Calculated results with some random noise added

A nearest-neighbor pair of a V_Ga vacancy and a Si_Ga substitution in wurtzite GaN [P63mc] was studied in approximate HSE06, where its fixed-charge binding energy for Si_Ga(+1) + v_Ga(-3) → Si_Ga–v_Ga(-2) equals 1.64 eV.
Within approximate HSE06, a nearest-neighbor pair of substitutional Te on the Si sublattice and substitutional As on the Si sublattice in silicon is found to have a neutral binding energy of 1.06 eV.
Within approximate HSE06, the nearest-neighbour configuration of the V_C defect and Si substituting for C in 4H-SiC [P63mc] (remark: Si_C–v_C can rearrange into a lower defect) is found to have a binding energy (positive if they attract) (Si_C(0) + v_C(0) → Si_C–v_C(0)) of 1.52 eV.
Within approximate HSE06, C at a site normally held by Ge in the first coordination shell of a vacancy on the Ge sublattice in α-Ge is found to have a binding energy of the pair in charge state 0 of -0.04 eV.